formula; functional; remark; valence offset (film less substrate) [eV]
I4/mmm Ba2ZrO4(001) on R-3m B6O(10-11); ML-r²SCAN+rVV10 with HSE06 band edges; -; -0.99
Sr3SiO5(101) on top of MoO3(100); ML-r²SCAN+rVV10 with HSE06 band edges; -; 2.12
Ag2BaGeS4(001) on top of SnO(001); ML-r²SCAN+rVV10 with HSE06 band edges; -; -0.69
RbAlF4(100) on top of TiO2(101) [P42/mnm]; ML-r²SCAN+rVV10 with HSE06 band edges; -; -3.35
InP(111)B on top of KCl(100), lattice match 2; ML-r²SCAN+rVV10 with HSE06 band edges; -; 3.05
LaOS(110) on top of cubic BN(100), lattice match 2; ML-r²SCAN+rVV10 with HSE06 band edges; -; 1.38
R-3m RbErO2(0001) on C2/m Ga2O3(100); ML-r²SCAN+rVV10 with HSE06 band edges; 4f levels left out; 3.36
YF3(010) on top of CuInSe2(110); ML-r²SCAN+rVV10 with HSE06 band edges; -; -5.62
BaNiF6(10-10) on top of hexagonal GaN(10-10); ML-r²SCAN+rVV10 with HSE06 band edges; -; -2.81
ScNiSb(110) on top of Li3NbO4(110); ML-r²SCAN+rVV10 with HSE06 band edges; -; 4.50
BaSe3(001) on top of RbHoO2(10-14); ML-r²SCAN+rVV10 with HSE06 band edges; 4f levels left out; -0.20
Mg2Si(111) on top of 4H SiC(10-10); ML-r²SCAN+rVV10 with HSE06 band edges; -; 1.17
NaF(100) on top of CuBS2(101); ML-r²SCAN+rVV10 with HSE06 band edges; -; -4.00
NaO(10-10) on top of AgScSe2(10-12); ML-r²SCAN+rVV10 with HSE06 band edges; -; -1.77
PbTi3O7(001) on top of CaO(100); ML-r²SCAN+rVV10 with HSE06 band edges; -; 0.31
4H SiC(11-20) on top of Mg3BN3(10-10); ML-r²SCAN+rVV10 with HSE06 band edges; -; 0.40